Estimated by a model fitted to DFT

formula	system	method	neutral binding energy [eV]
silicon	Cu on Si's site next to interstitial Cl	ML-predicted HSE06	1.97